Estimates from a network trained on simulations for known or invented materials (not first-principles results).

ML-HSE06 + SOC run on junction between In₀.₄₃₇₅Ga₀.₅₆₂₅As₀.₅₆₂₅P₀.₄₃₇₅ and InGaP (68.75% In) grown on InP(001) (remark: this method failed a lab check) finished: valence band offset ΔE_v (positive if lower in In₀.₆₈₇₅Ga₀.₃₁₂₅P) = 0.24 eV
ML-HSE06 + SOC run on junction between InAlN (31.25% In) and AlGaN (25% Al) grown on Al₀.₃₇₅Ga₀.₆₂₅N(101̄0) (remark: this method failed a lab check) finished: valence band offset ΔE_v (positive if lower in Al₀.₂₅Ga₀.₇₅N) = 0.15 eV
ML-HSE06 + SOC run on junction between InGaSb (50% In) and CdS grown on GaSb(001) (remark: this method failed a lab check) finished: valence band offset ΔE_v (positive if lower in CdS) = 1.91 eV
ML-HSE06 + SOC run on junction between In₀.₁₈₇₅Ga₀.₈₁₂₅As₀.₂₅Sb₀.₇₅ and GaAsSb (68.75% Sb) grown on InAs(001) (remark: this method failed a lab check) finished: valence band offset ΔE_v (positive if lower in GaAs₀.₃₁₂₅Sb₀.₆₈₇₅) = -0.02 eV
ML-HSE06 + SOC run on junction between In₀.₃₁₂₅Al₀.₆₈₇₅As₀.₅Sb₀.₅ and GaP grown on InP(001) (remark: this method failed a lab check) finished: valence band offset ΔE_v (positive if lower in GaP) = 0.27 eV
ML-HSE06 + SOC run on junction between Al₀.₇₅Ga₀.₂₅As₀.₄₃₇₅Sb₀.₅₆₂₅ and AlAs grown on GaAs(001) (remark: this method failed a lab check) finished: valence band offset ΔE_v (positive if lower in AlAs) = 1.02 eV
ML-HSE06 + SOC run on junction between CdSSe (18.75% Se) and In₀.₅Al₀.₀₆₂₅Ga₀.₄₃₇₅As grown on InP(001) (remark: this method failed a lab check) finished: valence band offset ΔE_v (positive if lower in In₀.₅Al₀.₀₆₂₅Ga₀.₄₃₇₅As) = -1.19 eV
ML-HSE06 + SOC run on junction between InAs₀.₁₈₇₅P₀.₆₈₇₅Sb₀.₁₂₅ and In₀.₆₂₅Ga₀.₃₇₅As₀.₃₇₅P₀.₆₂₅ grown on GaSb(001) (remark: this method failed a lab check) finished: valence band offset ΔE_v (positive if lower in In₀.₆₂₅Ga₀.₃₇₅As₀.₃₇₅P₀.₆₂₅) = -0.05 eV
ML-HSE06 + SOC run on junction between AlAsSb (87.5% Sb) and AlGaSb (6.25% Al) grown on AlSb(110) (remark: this method failed a lab check) finished: valence band offset ΔE_v (positive if lower in Al₀.₀₆₂₅Ga₀.₉₃₇₅Sb) = -0.48 eV
ML-HSE06 + SOC run on junction between InGaAs (12.5% In) and SiGe (6.25% Ge) grown on Si(001) (remark: this method failed a lab check) finished: valence band offset ΔE_v (positive if lower in Si₀.₉₃₇₅Ge₀.₀₆₂₅) = 0.52 eV
ML-HSE06 + SOC run on junction between InAs and Al₀.₃₇₅Ga₀.₆₂₅As₀.₈₇₅Sb₀.₁₂₅ grown on Ge(001) (remark: this method failed a lab check) finished: valence band offset ΔE_v (positive if lower in Al₀.₃₇₅Ga₀.₆₂₅As₀.₈₇₅Sb₀.₁₂₅) = 0.32 eV
ML-HSE06 + SOC run on junction between InAs and AlAsSb (87.5% Sb) grown on AlSb(001) (remark: this method failed a lab check) finished: valence band offset ΔE_v (positive if lower in AlAs₀.₁₂₅Sb₀.₈₇₅) = -0.09 eV
ML-HSE06 + SOC run on junction between CdMgS (18.75% Cd) and GaP grown on Ge(110) (remark: this method failed a lab check) finished: valence band offset ΔE_v (positive if lower in GaP) = -1.98 eV
ML-HSE06 + SOC run on InAs0.375P0.625/GaP0.4375Sb0.5625 on In0.75Ga0.25P(110) (remark: this method failed a lab check) finished: valence band offset ΔE_v (positive if lower in GaP₀.₄₃₇₅Sb₀.₅₆₂₅) = -0.41 eV
ML-HSE06 + SOC run on In0.375Ga0.625As0.8125Sb0.1875/Ge on In0.125Ga0.875As(001) (remark: this method failed a lab check) finished: valence band offset ΔE_v (positive if lower in Ge) = -0.16 eV
ML-HSE06 + SOC run on junction between Si₀.₆₈₇₅Ge₀.₂₅Sn₀.₀₆₂₅ and SiSn (12.5% Sn) grown on GaAs(110) (remark: this method failed a lab check) finished: valence band offset ΔE_v (positive if lower in Si₀.₈₇₅Sn₀.₁₂₅) = 0.04 eV